Surrogate-model predictions

crystal & space group & system & method & migration barrier [eV] \\
\hline
4H-silicon carbide & P6$_{3}$mc & interstitial zirconium diffusion, charge state +2 & surrogate HSE06 & 2.37 \\